Machine-learning estimates, not calculations

SiC (F-43m), vacancy-assisted Hf on Si sites (with V_Si) [0], 3C; ML-predicted r2SCAN; migration barrier 5.25 eV